Output of a DFT surrogate for possibly hypothetical materials (not simulated directly).

Task: estimate the ML-DFT (r2SCAN) result for the interface between crystalline Re and HfO2, with 7 O/nm² at the interface (remark: a learned potential made the glass; this method failed a lab check).
Answer: effective work function 4.95 eV

Task: estimate the ML-DFT (r2SCAN) result for the interface between Ni3Bi and ZrO2 (remark: a learned potential made the glass; this method failed a lab check).
Answer: effective work function 4.24 eV

Task: estimate the ML-DFT (r2SCAN) result for crystalline Fe3MoN4 on amorphous Al2O3 with 7 O/nm² between them (remark: a learned potential made the glass; this method failed a lab check).
Answer: effective work function 5.88 eV

Q: What does ML-DFT (r2SCAN) give for Ti3Be on amorphous HfO2 (remark: a learned potential made the glass; this method failed a lab check)?
A: The effective work function is 3.58 eV.

Q: What does ML-DFT (r2SCAN) give for the interface between Mg3W and HfSiO4 (remark: a learned potential made the glass; this method failed a lab check)?
A: The effective work function is 3.70 eV.

Task: estimate the ML-DFT (r2SCAN) result for the interface between largely disordered AlPd and ZrO2, with 7 O/nm² at the interface (remark: a learned potential made the glass; this method failed a lab check).
Answer: effective work function 4.03 eV

Task: estimate the ML-DFT (r2SCAN) result for crystalline IrTa on amorphous HfO2 (remark: a learned potential made the glass; this method failed a lab check).
Answer: effective work function 4.16 eV

Task: estimate the ML-DFT (r2SCAN) result for RhTi on amorphous Al2O3 with 4.5 O/nm² between them (remark: a learned potential made the glass; this method failed a lab check).
Answer: effective work function 4.43 eV

Task: estimate the ML-DFT (r2SCAN) result for the interface between crystalline TaZrN2 and HfO2 (remark: a learned potential made the glass; this method failed a lab check).
Answer: effective work function 4.29 eV

Q: What does ML-DFT (r2SCAN) give for crystalline AuMo on amorphous Al2O3 with 7 O/nm² between them (remark: a learned potential made the glass; this method failed a lab check)?
A: The effective work function is 5.66 eV.

Task: estimate the ML-DFT (r2SCAN) result for the interface between Cd3Mo and SiO2 (remark: a learned potential made the glass; this method failed a lab check).
Answer: effective work function 3.81 eV

Q: What does ML-DFT (r2SCAN) give for crystalline RuW on amorphous Al2O3 (remark: a learned potential made the glass; this method failed a lab check)?
A: The effective work function is 4.51 eV.

Task: estimate the ML-DFT (r2SCAN) result for the interface between crystalline Ni3WN4 and Al2O3, with 7 O/nm² at the interface (remark: a learned potential made the glass; this method failed a lab check).
Answer: effective work function 5.67 eV

Task: estimate the ML-DFT (r2SCAN) result for the interface between PdZr and Al2O3 (remark: a learned potential made the glass; this method failed a lab check).
Answer: effective work function 3.87 eV

Task: estimate the ML-DFT (r2SCAN) result for largely disordered Tl3Ni on amorphous HfO2 with 4.5 O/nm² between them (remark: a learned potential made the glass; this method failed a lab check).
Answer: effective work function 4.85 eV

Q: What does ML-DFT (r2SCAN) give for the interface between Cr3Al and ZrO2 (remark: a learned potential made the glass; this method failed a lab check)?
A: The effective work function is 3.94 eV.